Task: estimate the ML-r2SCAN+rVV10 result for tetragonal Ba2ZrO4(001) on a cubic PbSe(100) substrate (remark: this method failed a lab check).
Answer: separation work 0.7 J/m^2

Task: estimate the ML-DFT-r2SCAN result for a (100) slab of orthorhombic Ba2GeNi2P (Cmc21, orthorhombic).
Answer: surface energy 0.5 J/m^2

Q: What does ML-DD-RSH-CAM give for antisite nitrogen on the sulfur sublattice (N_S) in cubic As6N12SZn4 (I-43m, cubic) (remark: further charges may be stable)?
A: The (0/1-) acceptor level above the valence band is 1.8 eV.

Task: estimate the ML-r2SCAN+U+rVV10 result for a (010) slab of monoclinic BaCo4O7Y (Cc, monoclinic).
Answer: VBM depth below vacuum 4.7 eV

Q: What does ML-DFT-r2SCAN give for the (010) surface of NaGa2O4 (Pmmn)?
A: The H adsorption energy (r2SCAN) is -1.6 eV.

Q: What does ML-DFT-HSE06 give for tetragonal Pd4Sb3SnSr2 (P-4m2, tetragonal)?
A: The predicted band gap Eg is 0.0 eV.

Task: estimate the ML-DFT-r2SCAN result for cobalt-copper-vanadium amorphous alloy (79 at.% Co, 14 at.% Cu and 7 at.% V) (remark: a learned potential made the glass).
Answer: formation energy 0.1 eV per atom

Task: estimate the ML model of a learned potential result for a-Si31.9Mg6.5O44.4N17.3.
Answer: volumetric mass density 2.6 g/cm³